compound	functional	remark	electron barrier [eV]
monolayer GaSe on NiAl(110)	ML-r²SCAN+rVV10 with HSE06 band edges	this method failed a lab check	1.03
1L MoSSe (S side down) in contact with ZrSiSe	ML-r²SCAN+rVV10 with HSE06 band edges	this method failed a lab check	0.64
1L InSe in contact with Hf(10-10)	ML-r²SCAN+rVV10 with HSE06 band edges	this method failed a lab check	0.99
monolayer WSi2N4 on Au(110)	ML-r²SCAN+rVV10 with HSE06 band edges	this method failed a lab check	1.26
1L phosphorene in contact with Tl(0001)	ML-r²SCAN+rVV10 with HSE06 band edges	this method failed a lab check	0.29
1L BiOCl in contact with NiAl(110)	ML-r²SCAN+rVV10 with HSE06 band edges	this method failed a lab check	-0.01
1L ZrS3 in contact with HfN(100)	ML-r²SCAN+rVV10 with HSE06 band edges	this method failed a lab check	0.14
1L HfS2 in contact with IrO2(110)	ML-r²SCAN+rVV10 with HSE06 band edges	this method failed a lab check	0.98